Machine-learning estimates, not calculations

{"compound": "Fm-3m TaC(100)/Pm-3m TiTc(110) interface", "method": "ML-predicted r2SCAN+rVV10", "work of separation [J/m²]": 3.8}